# Values estimated by a neural network

We ran ML-r2SCAN on La5BiTe4 (P6_3/mmc, hexagonal) and found that its Drude plasma energy ħΩ_p is 2.9 eV.